ML-r²SCAN with HSE06 band edges predicts that a S(F) center in NaSrF₃ (space group No. 62) (at the allowed chemical potentials that minimize its formation energy) (remark: further charges may be stable) has a midgap formation energy of 2.50 eV.
ML-r²SCAN+rVV10 with HSE06 band edges predicts that an O(As) center in Sr₃As₄ (space group No. 43) (at the allowed chemical potentials that minimize its formation energy) (remark: further charges may be stable) has a midgap formation energy of 1.90 eV.
ML-r²SCAN with HSE06 band edges gives a Cl(O) center in SrCa₂O₃ (space group No. 164) (at the allowed chemical potentials that minimize its formation energy) (remark: further charges may be stable) a midgap formation energy of 0.30 eV.
ML-r²SCAN with HSE06 band edges gives a Sb(Se) center in CuZn₂TlSe₄ (space group No. 121) (at the allowed chemical potentials that minimize its formation energy) (remark: further charges may be stable) a midgap formation energy of 1.55 eV.
ML-r²SCAN with HSE06 band edges predicts that a La(Pa) center in Pa₂OBr₈ (space group No. 71) (at the allowed chemical potentials that minimize its formation energy) (remark: further charges may be stable) has a midgap formation energy of 1.19 eV.
ML-r²SCAN+rVV10 with HSE06 band edges gives a Br(S) center in copper tungsten sulfide (space group No. 121) (at the allowed chemical potentials that minimize its formation energy) (remark: further charges may be stable) a midgap formation energy of 1.61 eV.
ML-r²SCAN with HSE06 band edges gives a Cu(As) center in gallium monoarsenide (space group No. 186) (at the allowed chemical potentials that minimize its formation energy) (remark: further charges may be stable) a midgap formation energy of 1.67 eV.
ML-r²SCAN+rVV10 with HSE06 band edges gives a V(Se) center in LiIn₃P₂Se₂ (space group No. 115) (at the allowed chemical potentials that minimize its formation energy) (remark: further charges may be stable) a midgap formation energy of 1.36 eV.
ML-r²SCAN with HSE06 band edges gives interstitial H in Mg2SeS (space group P3m1) (in the growth that favours it most) (remark: further charges may be stable) a midgap formation energy of 1.91 eV.
ML-r²SCAN+rVV10 with HSE06 band edges predicts that a V(La) center in BiLaTe₃ (space group No. 160) (at the allowed chemical potentials that minimize its formation energy) (remark: further charges may be stable) has a midgap formation energy of 0.66 eV.
ML-r²SCAN+rVV10 with HSE06 band edges predicts that an Asᵢ center in ordered AlAs₀.₅P₀.₅ (space group No. 160) (at the allowed chemical potentials that minimize its formation energy) (remark: further charges may be stable) has a midgap formation energy of 3.73 eV.
ML-r²SCAN+rVV10 with HSE06 band edges predicts that a La(Hg) center in MgHg₂Se₃ (space group No. 44) (at the allowed chemical potentials that minimize its formation energy) (remark: further charges may be stable) has a midgap formation energy of 0.94 eV.
ML-r²SCAN+rVV10 with HSE06 band edges predicts that an In(Al) center in ordered LiIn₀.₅Al₀.₅Te₂ (space group No. 82) (at the allowed chemical potentials that minimize its formation energy) (remark: further charges may be stable) has a midgap formation energy of 0.00 eV.
ML-r²SCAN+rVV10 with HSE06 band edges gives a La(Ba) center in Ba₃Al₂As₄ (space group No. 15) (at the allowed chemical potentials that minimize its formation energy) (remark: further charges may be stable) a midgap formation energy of 0.37 eV.
ML-r²SCAN with HSE06 band edges gives a Sᵢ center in LaCuS₂ (space group No. 14) (at the allowed chemical potentials that minimize its formation energy) (remark: further charges may be stable) a midgap formation energy of 1.36 eV.
ML-r²SCAN with HSE06 band edges gives F on O's site in AlPO4 (space group P3121) (in the growth that favours it most) (remark: further charges may be stable) a midgap formation energy of 1.47 eV.